Surrogate-model predictions (not simulated directly):

Task: estimate the ML-DFT-r2SCAN result for Fe₄Ga₄Hf₃ (Immm).
Answer: D(E_F) 0.555 per eV per atom

Task: estimate the ML-DFT-r2SCAN result for CsCuF₆K (P3̄1c).
Answer: predicted V(∂E_g^dir/∂V) 0.23 eV

Task: estimate the ML-DFT-r2SCAN result for BeFe₃Sr₂ (P6₃/mmc) (remark: probably metallic, and in good metals electrons carry most of the heat).
Answer: theoretical minimum κ_L 0.579 W m⁻¹ K⁻¹

Task: estimate the ML-r²SCAN+rVV10 with HSE06 band edges result for a vacancy on the Si sublattice in BaS₃Si (Pnma) (in the growth regime where the defect forms most readily) (remark: further charges may be stable).
Answer: E_form at the VBM (q = +2) -0.26 eV

Q: What does ML-DFT-r2SCAN give for AsCuO₆V (C2/c)?
A: The fractional change in magnetic moment per fractional change in volume is 0.06.

Task: estimate the ML-DFT-HSE06 result for Al₁₇N₃O₂₁ (C2).
Answer: net magnetic moment μ 0.000 μB/atom

Q: What does ML-DFT-HSE06 give for a (0 0 1)-oriented Cs₂F₇Pa surface (C2/c) (from the bulk band edges)?
A: The electron affinity is 3.01 eV.

Task: estimate the ML-r²SCAN+rVV10 and r²SCAN result for CuGa₃N₂Te₂ (P4̄m2).
Answer: maximum thickness-shear electromechanical coupling coefficient k² 0.6 %

Task: estimate the ML-DFT-r2SCAN result for a neutral vacancy on the La sublattice in Ba₃LaO₈Pd₂ (Amm2) (at the La-rich extreme).
Answer: change in total magnetic moment 0.26 μ_B

Task: estimate the ML-DFT-r2SCAN result for IrPtRh₂ (P4/mmm).
Answer: binding energy per atom relative to free atoms (SOC included) 5.53 eV/atom

Task: estimate the ML-DFT-r2SCAN result for AuV₄Zr (Cmmm).
Answer: elastic stiffness C44 59.7 GPa

Task: estimate the ML-DFT-r2SCAN result for LiBe2Ge3Rh (Ccce).
Answer: reflectivity (550 nm) 53.5 %

Task: estimate the ML-r²SCAN+rVV10 result for melt-quenched amorphous Zr₀.₇Ta₀.₁₈Y₀.₁₂O₂.₀₃ (remark: a learned potential made the glass).
Answer: avg. CN of cations 6.49

Q: What does ML-r²SCAN+rVV10 give for melt-quenched amorphous hafnium lanthanum oxynitride (La/(Hf+La) = 0.22, N/(N+O) = 0.51) (remark: a learned potential made the glass)?
A: The avg. CN of cations is 5.86.

Q: What does ML-DFT-r2SCAN give for Ag₅Al₂₁CaCu₁₀Y₂ (P312)?
A: The electronic density of states at the Fermi level N(E_F) is 0.248 per eV per atom.

Task: estimate the ML-DFT-r2SCAN result for Ge₄Mn₃Sc₂ (P2₁/c).
Answer: minimum plasma frequency 1.41 eV